ML estimates for materials that may not exist (not simulated directly).

A (10-12) slab of Mg3ScN3 (P63/mcm) (from the bulk band edges) was studied in ML-DFT-r2SCAN, where its EA equals 1.97 eV.
SrLaAl3O7 (Cmm2) (T/K = 300) was studied in ML-DFT-r2SCAN, where its phonon frequency below which 90% of the heat is carried equals 305 cm⁻¹.
Ca2RhGa2 (C2/m) was studied in ML-DFT-r2SCAN, where its elastic constant C11 equals 78 GPa.
In2O2(C4O4) (Pnn2) was studied in ML-r2SCAN+rVV10 and r2SCAN, where its band center of the strongest IR absorption equals 1723 cm⁻¹.